None of the values below was calculated or measured; each is a machine-learned estimate of what the named method would yield. Some random noise has been added.

Here the defect-pair binding energy (all species neutral, positive for attraction) for Cu substituting for Ti immediately neighbouring the V_Sr defect in SrTiO3 is given by ML-predicted HSE06 as -1.2 eV.
Turning to monolayer MoSe2 containing F occupying one Se site and a single Ti adatom as nearest neighbours, the ML-predicted HSE06 binding energy (energy released when two neutral defects form a neutral pair) amounts to about 3.47 eV.
As for a vacancy whose nearest neighbours include one C and one Sb in silicon, the overall cluster binding energy (all species neutral, positive when more stable than the fully separated parts) with ML-predicted HSE06 comes out at 2.3 eV.
Within the ML-predicted r2SCAN approximation, the energy of segregation (dopant at the optimal interface site minus dopant in the semiconductor) for an interface between PdSi and Si(110) containing Mo at an interstitial site (remark: an idealized interface) takes the value -1.8 eV.
The entry for the Ni_i defect at the interface between NbIr (relaxed from COD 2310164) and Si(110) (remark: an idealized interface) records the ML-predicted r2SCAN segregation energy (minimum dopant energy over interface sites minus its energy within the semiconductor) as -1.0 eV.
In ML-predicted r2SCAN, the relaxed work of separation (impurity left on the energetically preferred surface) associated with Ni(001) bonded to PtCoO2(01-12) (delafossite structure) with 5.8 atoms/nm² of Zr in between (remark: not checked against measurements) is 2.95 J/m2.
ML-predicted HSE06 puts the defect-pair binding energy for the Ti vacancy and Ni substituting for Ti side by side in TiO2 (P42/mnm) (remark: all defects neutral) at about -0.32 eV.
The entry for Ca(001) on aluminium diboride-type ScB2(10-11) with O at an areal density of 2.4 nm^-2 between them (remark: this method has passed no lab check, and failed one on pairs that react) records the ML-predicted r2SCAN+rVV10 relaxed film-substrate work of separation as 1.7 J/m2.
If ML-predicted r2SCAN+rVV10 is used for the Mo(110)/TiO2-ended SrTiO3(001) (cubic perovskite structure) interface after the addition of 3/4 ML of B (remark: this method failed a lab check: a work of adhesion's change between two substrates), the resulting film-substrate work of separation (including relaxation, with the impurity remaining on the surface where it is more stable) is 2.00 J/m².
The value we adopt for the ML-predicted HSE06 defect-defect binding energy of the nearest-neighbour configuration of one Ag atom in place of a host La atom and S on the O sublattice in LaAlO3 (remark: all defects neutral) is 1.2 eV.
Method: ML-predicted HSE06; property: pairwise binding energy; structure: Ge containing a single Fe interstitial and interstitial vanadium as nearest neighbours (remark: all defects neutral); value: 2.2 eV.
The table lists the ML-predicted r2SCAN+rVV10 work of adhesion (energy per area to part the interface into relaxed surfaces, leaving the impurity where the energy is lower) for the interface between Fe(110) and WO3(001) (monoclinic tungsten trioxide structure) containing O at a coverage of 0.22 ML (remark: this method failed a lab check: a work of adhesion's change between two substrates) as 1.1 J/m2.
